ML estimates for real and hypothetical materials

Crystal	Symmetry	System	Method	Result
TiNb2C3(30-1)	C2/m, monoclinic	-	an ML model of the study of adsorption in HSE06 (starting from r2SCAN's structures)	adsorption energy of O by HSE06 0.39 eV
Rh2GaSi2(10-10)	P-3m1, trigonal	-	ML-r2SCAN	adsorption energy of F by r2SCAN -1.13 eV
Nb2NiS5(001)	C2/m, monoclinic	-	ML-r2SCAN	adsorption energy of H by r2SCAN 0.01 eV
NaPN2	I-42d	(101) surface	ML-r2SCAN	adsorption energy of F by r2SCAN -0.97 eV
MgNi3Si2(11-3)	C2/m, monoclinic	-	ML-RPBE	adsorption energy of C by RPBE 2.66 eV
Ca4SnO6(10-11)	R-3c, rhombohedral	-	an ML model of the study of adsorption in HSE06+D4 (starting from r2SCAN's structures)	adsorption energy of CO by HSE06+D4 -1.04 eV
ScCo4Cu2Sn6O20(010)	P-1, triclinic	-	an ML model of the study of adsorption in HSE06 (starting from r2SCAN's structures)	adsorption energy of H by HSE06 -1.45 eV
WCu2(010)	Immm, orthorhombic	-	an ML model of the study of adsorption in HSE06 (starting from r2SCAN's structures)	adsorption energy of C by HSE06 2.05 eV
CaFeAs2(001)	P21/m, monoclinic	-	an ML model of the study of adsorption in HSE06+D4 (starting from r2SCAN's structures)	adsorption energy of N by HSE06+D4 0.38 eV
perovskite Ti3AlN(100)	-	-	ML-r2SCAN	adsorption energy of H by r2SCAN -0.80 eV
Hf4Nb3Cr2N6(130)	Cmcm, orthorhombic	-	ML-RPBE	adsorption energy of H by RPBE -0.84 eV
MnCd3Ga2Te5Se2(101)	P21, monoclinic	-	an ML model of the study of adsorption in HSE06+D4 (starting from r2SCAN+rVV10's structures)	adsorption energy of O by HSE06+D4 1.62 eV
Sc4Co3Cu(012)	Pm, monoclinic	-	ML-RPBE	adsorption energy of CO by RPBE -2.08 eV
Nb2Ru3Zn2(11-20)	R3m, rhombohedral	-	an ML model of the study of adsorption in HSE06 (starting from r2SCAN's structures)	adsorption energy of OH by HSE06 -1.40 eV
SiCrSe(001)	P4/nmm, tetragonal	-	an ML model of the study of adsorption in HSE06+D4 (starting from r2SCAN's structures)	adsorption energy of H by HSE06+D4 0.64 eV
RuPdNb2(100)	P21, monoclinic	-	an ML model of the study of adsorption in HSE06 (starting from r2SCAN's structures)	adsorption energy of H2O by HSE06 -0.74 eV
Ti6OsSi	Pm-3	(321) surface	ML-RPBE	adsorption energy of COOH by RPBE -2.34 eV
HfTa11MoN13(201)	P4/m, tetragonal	-	ML-RPBE	adsorption energy of O by RPBE -1.42 eV
PrSiN2(101)	Pmmn, orthorhombic	-	an ML model of the study of adsorption in HSE06 (starting from r2SCAN's structures)	adsorption energy of N by HSE06 -0.53 eV
La7ZrInCoPd4(201)	C2, monoclinic	-	ML-RPBE	adsorption energy of S by RPBE -3.15 eV
Ni3GeSe2S2(001)	C2, monoclinic	-	an ML model of the study of adsorption in HSE06+D4 (starting from r2SCAN's structures)	adsorption energy of S by HSE06+D4 0.35 eV
Zr4Te8F	P-3m1	(10-11) surface	ML-RPBE	adsorption energy of N by RPBE 0.39 eV
TiTcSn4	I422	(312) surface	ML-RPBE	adsorption energy of OH by RPBE -0.88 eV
NbV3N3	P-1	(001) surface	ML-r2SCAN	adsorption energy of H by r2SCAN -0.22 eV
Fe3Co3Si2(01-18)	R3m, rhombohedral	-	ML-RPBE	adsorption energy of N by RPBE -0.55 eV
TaMoIr2(301)	I4/mmm, tetragonal	-	ML-r2SCAN	adsorption energy of H2O by r2SCAN -0.82 eV
Fe2Al7	Pbam	(010) surface	ML-r2SCAN	adsorption energy of H by r2SCAN -0.64 eV
Mn2CrSi6(110)	C222, orthorhombic	-	ML-RPBE	adsorption energy of CO by RPBE -1.39 eV
La3Mn7B2(0001)	P63/mmc, hexagonal	-	an ML model of the study of adsorption in HSE06 (starting from r2SCAN's structures)	adsorption energy of H by HSE06 -0.83 eV
W2Cu3Si(0001)	P63/mmc, hexagonal	-	ML-RPBE	adsorption energy of CO by RPBE -1.46 eV
Al9P(010)	Cmcm, orthorhombic	-	an ML model of the study of adsorption in HSE06 (starting from r2SCAN's structures)	adsorption energy of H2O by HSE06 -0.34 eV
NiMn2N2	I4/mmm	(103) surface	ML-r2SCAN	adsorption energy of O by r2SCAN -0.10 eV